Values estimated by a neural network for known or invented materials

Compound; Space group; Functional; Shear modulus [GPa]
GeTh2N2; I4/mmm; ML-r2SCAN meta-GGA; 33.6
La4Sc6Al20Pd15Ru5; P-4m2; ML-r2SCAN meta-GGA; 54
Hf3MnIr2; P-3m1; ML-r2SCAN meta-GGA; 81
Ba6Ga2Co4Ru3; C2/c; ML-r2SCAN meta-GGA; 13.5
Sr3TeS2; P2_1/c; ML-r2SCAN+rVV10; 28.0
Ga2NiFe; P4/mmm; ML-r2SCAN meta-GGA; 70
Ga2In3Cd5Na5Se15; Cm; ML-r2SCAN+rVV10; 11.6
K2SnSe3; C2/c; ML-r2SCAN+rVV10; 8.9